Estimates for ideal, clean interfaces

Ca(111) on Pd2Si(11−21) (Fe2P structure) was studied in surrogate r2SCAN+rVV10 (remark: this method has passed no lab check, and failed one on pairs that react), where its reversible work per unit area to separate the interface into two free surfaces equals 2.39 J m⁻².

hexagonal Ti(10-11) on tetragonal Ta₃B₂(111) was studied in surrogate r2SCAN+rVV10, where its work per unit area to separate the interface into two free surfaces equals 5.38 J m⁻².

orthorhombic BaAg₂(011) on hexagonal Ru₂B₃(10-10) was studied in surrogate r2SCAN+rVV10, where its work per unit area to separate the interface into two free surfaces equals 1.91 J m⁻².

Within surrogate r2SCAN+rVV10, Rh(111) on Nb-ended NbB2(0001) (aluminium diboride structure) (remark: this method has passed no lab check, and failed one on pairs that react) is found to have a reversible work per unit area to separate the interface into two free surfaces of 6.22 J m⁻².

D022 NbGa₃(001) on hexagonal Ta₄AlC₃(0001) was studied in surrogate r2SCAN+rVV10, where its work per unit area to separate the interface into two free surfaces equals 4.49 J m⁻².

Pd(001) on Ta2Si(101) (CuAl2 structure) was studied in surrogate r2SCAN+rVV10 (remark: this method has passed no lab check, and failed one on pairs that react), where its reversible work per unit area to separate the interface into two free surfaces equals 4.56 J m⁻².

Pm-3n Nb3Ge(111) on P21/m Pt6Si5(001) was studied in surrogate r2SCAN+rVV10, where its work per unit area to separate the interface into two free surfaces equals 4.42 J m⁻².

Within surrogate r2SCAN+rVV10, c-BN(111)A on tetragonal SrHBr(001) is found to have a work per unit area to separate the interface into two free surfaces of 0.65 J m⁻².

Within surrogate r2SCAN+rVV10, I4/mmm SrGa4(101) on P4/mmm CuAu(101) is found to have a work per unit area to separate the interface into two free surfaces of 2.14 J m⁻².

C40 NbGe₂(0001) on fcc Pt(111) was studied in surrogate r2SCAN+rVV10, where its work per unit area to separate the interface into two free surfaces equals 4.52 J m⁻².

Pm-3m HfRu(111) on R-3c Ni3C(01-12) was studied in surrogate r2SCAN+rVV10, where its work per unit area to separate the interface into two free surfaces equals 4.74 J m⁻².

tetragonal CuAlSe₂(101) on cubic Ge(110) was studied in surrogate r2SCAN+rVV10, where its work per unit area to separate the interface into two free surfaces equals 1.02 J m⁻².

Within surrogate r2SCAN+rVV10, I-43d Y2C3(110) on Fm-3m HfN(100) is found to have a work per unit area to separate the interface into two free surfaces of 2.05 J m⁻².

hexagonal TiSe(10-10) on tetragonal ZrSiS(001) was studied in surrogate r2SCAN+rVV10, where its work per unit area to separate the interface into two free surfaces equals 1.14 J m⁻².

P-3m1 ZrTe2(0001) on P6222 TaGe2(10-11) was studied in surrogate r2SCAN+rVV10, where its work per unit area to separate the interface into two free surfaces equals 0.64 J m⁻².

Within surrogate r2SCAN+rVV10, hexagonal LaCu₂(0001) on SiO₂(100) (P4₃2₁2) (remark: this method failed a lab check: work of separation) is found to have a work per unit area to separate the interface into two free surfaces of 3.4 J m⁻².